Estimated by a model fitted to DFT

Within ML-predicted r2SCAN+rVV10, cubic NiAl(110)/orthorhombic CoGe2(111) is found to have a work of separation of 2.35 J m⁻².
Within ML-predicted r2SCAN+rVV10, cubic Ta(100)/monoclinic ZrO2(11-1) (remark: this method failed a lab check: work of separation) is found to have a work of separation of 2.46 J m⁻².
Within ML-predicted r2SCAN+rVV10, Fm-3m Au(111) on I-42m Cu2ZnSiTe4(001) (remark: this method failed a lab check: work of separation) is found to have a work of separation of 0.95 J m⁻².
orthorhombic Pt3Ge2(100)/hexagonal V2AlC(0001) was studied in ML-predicted r2SCAN+rVV10, where its work of separation equals 4.45 J m⁻².
Within ML-predicted r2SCAN+rVV10, hexagonal Ti2GaC(0001)/hexagonal Tm(10-11) is found to have a work of separation of 3.36 J m⁻².
P-3m1 SnS2(0001) on P63/mmc SrCuAs(0001) was studied in ML-predicted r2SCAN+rVV10, where its work of separation equals 1.03 J m⁻².
Within ML-predicted r2SCAN+rVV10, Pm-3m Mg3NF3(100) on P3121 BaZnO2(01-12) is found to have a work of separation of 1.24 J m⁻².
Within ML-predicted r2SCAN+rVV10, I4/mmm Pt2Si(112) on I4mm Pb2ZrTiO6(100) [perovskite (110)] (remark: this method failed a lab check: work of separation) is found to have a work of separation of 1.51 J m⁻².